Estimates from a network trained on simulations for possibly hypothetical materials.

| crystal | symmetry | system | method | remark | result |
|---|---|---|---|---|---|
| TiCu2YO4 | P-3m1 | - | ML-r2SCAN meta-GGA | - | hole eff. mass (ab plane) 3.0 mₑ |
| CuGaHf₃Mn | Cm, #8 | - | ML-r2SCAN meta-GGA | - | intensity reflection coefficient at 450 nm 46 % |
| C₁₄H₁₆CdN₁₀O₈ | P1̄, #2 | - | ML-r2SCAN + SOC | - | linear spin-splitting coefficient of the conduction band 0.000 eV Å |
| Ge₁₃Pt₄Y₃ | Cc, #9 | - | ML-r2SCAN meta-GGA | - | lowest Drude plasma frequency 1.6 eV |
| amorphous Zn₀.₇₃Ge₀.₁₇Hf₀.₁O₁.₂₇ | - | - | ML-r2SCAN+rVV10 | a learned potential made the glass | average bond length 1.97 angstrom |
| AlFe₂Rh₄Y | P3₁21, #152 | - | ML-r2SCAN meta-GGA | - | relative change in magnetic moment per unit volumetric strain, (dM/M)/(dV/V) 0.4 |
| Ru(0001)/TlInS₂(0001) stack | - | - | ML-r2SCAN+rVV10 | - | shortest film–substrate distance 2.6 angstrom |
| As₄Sr₃ | Fdd2, #43 | - | ML-r2SCAN meta-GGA | - | longitudinal piezoelectric e constant maximised over direction 0.2 C/m² |
| Bi₃Ca₃Sn₈Y | Pma2, #28 | - | ML-r2SCAN+rVV10 | - | imaginary part of the interband dielectric function at 1 eV 47 |
| Bi₂Rh₂ScY | I4̄2m, #121 | - | ML-r2SCAN meta-GGA | - | Poisson's ratio σ 0.32 |
| NiSO3 | Pnma | - | ML-r2SCAN+U and HSE06 | - | ν of the strongest IR band 870 1/cm |
| Au₂GeSe₄Sr | I222, #23 | - | ML-r2SCAN+rVV10 shifted to the HSE06 gap | - | long-wavelength refractive index 2.8 |
| As₂Se₆Sn₃ | R3̄m, #166 | - | ML-r2SCAN+rVV10 shifted to the HSE06 gap | - | refractive index at a wavelength of 589 nm 4.9 |
| Cu₈NiO₁₆Sr₇ | Fmm2, #42 | - | ML-r2SCAN+U | - | ferromagnetic stabilization energy relative to the lowest competing magnetic order -77 meV per magnetic atom |
| BiKO₂ | C2/c, #15 | at a temperature of 300 K | ML-r2SCAN meta-GGA | - | four-phonon scattering as a percentage of all scattering of heat-carrying phonons 12 |
| Ga₂RaTe₄ | I422, #97 | - | ML-HSE06 hybrid DFT | - | predicted Eg^dir 1.7 eV |
| Ba₅O₁₅Ta₄ | P3̄c1, #165 | - | ML-r2SCAN meta-GGA | - | hole effective mass along the c axis 11 mₑ |
| PSc₄Te₄ | C2/m, #12 | - | ML-r2SCAN+rVV10 | - | stiffness coefficient c66 37 GPa |
| sillenite Bi₁₂O₂₀Ti(110) surface | - | - | ML-r2SCAN meta-GGA | - | predicted Eg(surface) 2.8 eV |
| As2H5LiS | P21/c | - | ML-r2SCAN+rVV10 | - | speed of sound (transverse waves) 1.6 km s⁻¹ |
| barium phosphate | R3̄m, #166 | Pd substitutional on Ba | ML-r2SCAN with HSE06 band edges | further charges may be stable | (1-/0) acceptor level below the conduction band 3.7 eV |
| BaGe2As2O | P4/mmm | - | ML-r2SCAN meta-GGA | - | E_coh 4.0 eV per atom |
| Os2Si3 | Pbcn | interstitial H, in the growth that favours it most | ML-r2SCAN with HSE06 band edges | further charges may be stable | formation energy at the VBM for charge state +1 0.5 eV |
| Ca₂La₂MgO₁₂Pt₃ | P1, #1 | - | ML-r2SCAN meta-GGA | - | clamped-ion polarisability 37 Å³ per formula unit |